Estimates, from a fitted model

# ML-estimated bandgap [eV]; ML-estimated volume per atom [Å³ per atom]; ML-estimated maximum zone-centre phonon frequency [cm-1]; ML-estimated Debye temperature [kelvin]
Nd2NiIrSe6 (P21/c) 0.47 21.4 233 231
Ba$_8$Ge$_{0.7}$Sn$_{3.3}$S$_{15}$ 2.58 28.2 392 205
Ge$_{0.99}$Sn$_{0.01}$O$_2$ (P4$_2$/mnm, No. 136) 4.71 9.32 881 752
SnTe2O7 3.40 13.50 838 314
YSi3N5 4.64 11.35 1089 735
Pt0.98Pd0.02Se2 0.94 20.4 230 205
BiCl0.95N0.05F8 3.93 15.71 955 161
FeLa4SeS6 1.41 23.9 333 263
Rb2BaTa2Se11 1.60 30.1 294 151
K$_4$Hf$_3$Se$_{4.2}$S$_{9.8}$ 2.22 25.1 428 215
Pr$_3$WO$_6$Br$_3$ 3.27 16.91 751 289
Sr$_5$O$_2$(AsO$_4$)$_2$ 4.62 14.91 838 404
Li$_2$Tb$_2$Tl$_2$Te$_5$ 1.30 30.6 224 160
In$_{0.51}$Ga$_{0.49}$As 0.76 25.1 254 277
K$_2$InAgBr$_6$ 2.59 32.0 210 145
K$_{1.92}$Li$_{0.08}$PtSe$_2$ 1.55 26.7 257 186
Li$_{0.8}$Zn$_{0.31}$Ge$_{1.69}$Ga$_{0.2}$N$_3$ (Cmc2$_1$, No. 36) 3.56 11.33 858 615
Sb$_2$Se$_{2.91}$S$_{0.09}$ 1.15 27.0 243 174
GaTaO$_{3.92}$Te$_{0.08}$ 4.10 11.08 865 477
Y$_3$Mg$_9$Zn$_2$As$_3$O$_{11}$ 2.53 13.67 607 500
As$_{1.88}$P$_{0.12}$Se$_3$ 1.91 26.1 340 176
Ba$_2$LuTaO$_6$ 4.54 14.76 822 422
Al$_{0.9}$Ga$_{0.1}$As$_{0.62}$Sb$_{0.38}$ 1.66 25.0 379 339
Li2Sn(PS3)2 2.57 21.2 606 241
P$_3$CoYSe$_7$ 1.25 23.5 426 209
Fe$_2$S$_{0.6}$O$_{2.4}$ 1.56 11.96 768 425
GePIr 1.01 15.64 433 420
Cl$_3$N 3.74 25.0 995 160
CsBi(WO$_4$)$_2$ 3.28 15.22 963 259
AlV$_3$O$_8$ 1.28 11.32 976 576
Na$_{3.6}$Li$_{0.4}$Ce$_2$C$_5$O$_{15}$ 3.80 11.73 1512 429
Cu$_{0.892}$Ga$_{5.503}$Se$_{1.9013}$S$_{5.7038}$ 2.42 21.4 379 290